Estimates for ideal, clean interfaces

## fcc Pt(100) on a defect chalcopyrite ZnAl₂Se₄(001) substrate
ML-r²SCAN+rVV10 results
remark: this method failed a lab check: work of separation
work of separation per unit area: 1.98 J/m2